Rough figures, taken from calculations and perturbed at random

{"formula": "wurtzite aluminum nitride", "case": "Ge(Al)–Mg(Al) pair", "xc": "approximate HSE06", "transition level above valence band (+1/0) [eV]": -0.14}
{"formula": "HZO", "sg": "Pc", "case": "Al(Zr)–W(Hf) pair, compositionally ordered alloy", "xc": "approximate HSE06", "remark": "some electrons of Al_Zr–W_Hf(-4) may be the host's own; some electrons of W_Hf(-3) may be the host's own", "binding energy (positive if they attract) (Al_Zr(-1) + W_Hf(-3) → Al_Zr–W_Hf(-4)) [eV]": -0.22}
{"formula": "alpha-gallium nitride", "case": "Al(Ga)–Be(Ga) pair", "xc": "approximate HSE06", "binding energy (positive if they attract) (Al_Ga(0) + Be_Ga(0) → Al_Ga–Be_Ga(0)) [eV]": 0.1}
{"formula": "beta-gallium oxide", "sg": "C2/m", "case": "In(Ga)–Li(Ga) pair", "xc": "approximate HSE06", "remark": "the host may rearrange around In_Ga–Li_Ga(+1)", "transition level below conduction band (+1/0) [eV]": 3.05}
{"formula": "BeO", "sg": "P63mc", "case": "Cd migration by the vacancy mechanism, wurtzite, on Be's site, paired with a vacancy of Be, charge -2", "xc": "approximate r²SCAN", "migration barrier (within the (0 0 1) plane) [eV]": 2.07}
{"formula": "monoclinic hafnium oxide", "case": "S(O)–Y(Hf) pair", "xc": "approximate HSE06", "remark": "a level of S_O–Y_Hf may be missing", "binding energy (positive if they attract) (S_O(0) + Y_Hf(-1) → S_O–Y_Hf(-1)) [eV]": 0.57}
{"formula": "cubic gallium arsenide", "case": "V(Ga)–Li(i) pair", "xc": "approximate HSE06", "remark": "the atom fills the vacancy; v_Ga can rearrange into a lower defect", "binding energy (positive if they attract) (between neutral defects) [eV]": 2.03}
{"formula": "2H-tungsten diselenide", "case": "Re(W)–V(Se) pair", "xc": "approximate HSE06", "remark": "the donor level of Re_W is probably too deep", "binding energy (positive if they attract) (Re_W(0) + v_Se(-1) → Re_W–v_Se(-1)) [eV]": 0.75}
{"formula": "4H-silicon carbide", "sg": "P63mc", "case": "aluminum dopant on a silicon site neighboring a vanadium dopant on a silicon site", "xc": "approximate HSE06", "binding energy (positive if they attract) (Al_Si(-1) + vanadium_Si(+1) → Al_Si–vanadium_Si(0)) [eV]": 0.09}
{"formula": "hexagonal lanthanum oxide", "case": "Hf(La)–Sr(La) pair", "xc": "approximate HSE06", "transition level above valence band (0/-1) [eV]": 5.17}
{"formula": "α-alumina", "sg": "R-3c", "case": "C(Al)–Hf(Al) pair", "xc": "approximate HSE06", "remark": "C_Al–Hf_Al(-3) has rearranged away from the named sites; the host may rearrange around C_Al–Hf_Al(-3); C_Al–Hf_Al(-4) can rearrange into a lower defect; C_Al–Hf_Al(-4) has rearranged away from the named sites; the host may rearrange around C_Al–Hf_Al(-4); C_Al–Hf_Al(-4) may not be converged", "transition level above valence band (-3/-4) [eV]": 6.75}
{"formula": "Si3N4", "sg": "P63/m", "case": "Ge migration by the interstitial mechanism, β-phase, charge +2", "xc": "approximate r²SCAN", "migration barrier (along [0 0 1]) [eV]": 0.07}
{"formula": "bixbyite scandium oxide", "case": "tin diffusing interstitially, net charge 0", "xc": "approximate HSE06", "migration barrier (in all three dimensions) [eV]": 2.8}
{"formula": "c-boron nitride", "case": "Be(B)–V(N) pair", "xc": "approximate HSE06", "transition level above valence band (+2/+1) [eV]": 1.08}
{"formula": "zinc blende gallium antimonide", "case": "Be(Ga)–Ga(Sb) pair", "xc": "approximate HSE06", "transition level above valence band (-1/-3) [eV]": -0.17}
{"formula": "low quartz (silica)", "case": "Sn(Si)–V(O) pair", "xc": "approximate HSE06", "remark": "the host may rearrange around Sn_Si–v_O(-2)", "transition level above valence band (-1/-2) [eV]": 7.14}
{"formula": "rutile titanium dioxide", "case": "ruthenium diffusing interstitially, net charge +4, unpaired electrons: 2", "xc": "approximate r²SCAN", "remark": "r2SCAN's barrier changed by -0.53 eV from the smaller supercell to the larger, so it may not be converged in the cell's size", "migration barrier (within the (0 0 1) plane) [eV]": 1.92}
{"formula": "wurtzite zinc oxide", "sg": "P63mc", "case": "Mg(Zn)–Li(i) pair", "xc": "approximate HSE06", "binding energy (positive if they attract) (between neutral defects) [eV]": -0.1}
{"formula": "bulk 2H-tungsten disulfide", "case": "silver diffusing interstitially, singly positive", "xc": "approximate r²SCAN", "migration barrier (within the (0 0 1) plane) [eV]": 0.94}
{"formula": "IGZO", "sg": "P2/m", "case": "N(O)–F(i) pair, compositionally ordered alloy", "xc": "approximate HSE06", "remark": "N_O–F_i(+1) can rearrange into a lower defect; the host may rearrange around N_O–F_i(+1); N_O–F_i can rearrange into a lower defect; the host may rearrange around N_O(+2); F_i can rearrange into a lower defect", "binding energy (positive if they attract) (N_O(+2) + F_i(-1) → N_O–F_i(+1)) [eV]": 2.21}
{"formula": "ZrO2", "sg": "P42/nmc", "case": "Na migration by the interstitial mechanism, tetragonal, charge +1", "xc": "approximate r²SCAN", "remark": "With this defect the whole of the smaller supercell can distort from the tetragonal structure, and fall in r2SCAN by 0.2 eV; The lowest form's or the saddle's largest moves, in the smaller cell and then in HSE06, add up to over 0.8 Å, so HSE06's value is less sure", "migration barrier (in all three dimensions) [eV]": 3.18}
{"formula": "zinc-blende ZnSe", "sg": "F-43m", "case": "Li on Zn's site next to N on Se's site", "xc": "approximate HSE06", "remark": "the host may rearrange around Li_Zn–N_Se(+1)", "transition level above valence band (+1/-1) [eV]": 0.24}
{"formula": "cuprite cuprous oxide", "case": "indium diffusing interstitially, singly positive", "xc": "approximate r²SCAN", "migration barrier (in all three dimensions) [eV]": 0.59}
{"formula": "diamond cubic silicon", "case": "C(Si)–Li(i) pair", "xc": "approximate HSE06", "binding energy (positive if they attract) (between neutral defects) [eV]": 0.07}
{"formula": "rhombohedral yttrium oxyfluoride", "case": "lithium diffusing interstitially, singly positive", "xc": "approximate r²SCAN", "remark": "The lowest form's or the saddle's largest moves, in the smaller cell and then in HSE06, add up to over 0.8 Å, so HSE06's value is less sure", "migration barrier (within the (0 0 1) plane) [eV]": 1.74}
{"formula": "zinc blende aluminum arsenide", "sg": "F-43m", "case": "Be(Al)–Te(As) pair", "xc": "approximate HSE06", "binding energy (positive if they attract) (between neutral defects) [eV]": 2.61}
{"formula": "diamond (carbon)", "case": "Ge(C)–H(i) pair", "xc": "approximate HSE06", "remark": "Ge_C–H_i(0) is lower with its parts further apart", "binding energy (positive if they attract) (Ge_C(0) + H_i(0) → Ge_C–H_i(0)) [eV]": -0.98}